Rough figures, taken from calculations and perturbed at random.

Within the approximate HSE06 approximation, the metastable (2+/+) thermodynamic transition level above the valence band edge for a defect pair of Ge substituting for La and Ge substituting for La in A-type La<sub>2</sub>O<sub>3</sub> takes the value 3.7 eV.
According to approximate HSE06, the metastable acceptor ionization energy (0/−) for Be on Ga's site next to Zn on Ga's site in wurtzite GaN (P63mc) equals about 0.73 eV.
The approximate HSE06 result for the metastable (2−/3−) thermodynamic transition level above the valence band edge of a defect pair of Ga substituting for Zr and Mg substituting for Zr in m-ZrO<sub>2</sub> is about 1.88 eV.
The approximate HSE06 result for the metastable (2−/3−) thermodynamic transition level above the valence band edge of a defect pair of Al substituting for Hf and Si substituting for Hf in ferroelectric orthorhombic HfO<sub>2</sub> is 5.15 eV.
Within approximate HSE06, the metastable (+/0) thermodynamic transition level above the valence band edge for Li on Mg's site next to N on O's site in MgO (Fm-3m) comes to 0.95 eV.
With the approximate HSE06 functional, the metastable acceptor ionization energy (0/−) for a defect pair of N substituting for O and Si substituting for Zr in baddeleyite (ZrO<sub>2</sub>) works out to 1.6 eV.
In approximate r2SCAN, the metastable (2+/+) thermodynamic transition level above the valence band edge associated with a defect pair of C substituting for O and Lu substituting for Hf in m-HfO<sub>2</sub> is about 2.2 eV.
In the case of a defect pair of F substituting for O and a Be vacancy in bromellite (BeO), the metastable (2−/3−) thermodynamic transition level above the valence band edge from approximate HSE06 is about 9.14 eV.
Approximate HSE06 predicts the metastable (−/2−) thermodynamic transition level above the valence band edge for a defect pair of C substituting for Al and Ge substituting for Al in sapphire (Al<sub>2</sub>O<sub>3</sub>) (remark: C_Al–Ge_Al(-2) has rearranged away from the named sites; the host may rearrange around C_Al–Ge_Al(-2)) to be 5.4 eV.
We consider a defect pair of P substituting for C and interstitial O in 4H-SiC, for which the approximate r2SCAN metastable acceptor ionization energy (0/−) is about 0.20 eV.
Modelling Al on Ga's site next to S on O's site in beta-Ga2O3 (C2/m) with approximate HSE06, one finds that the metastable (2+/+) thermodynamic transition level above the valence band edge is about 1.58 eV.
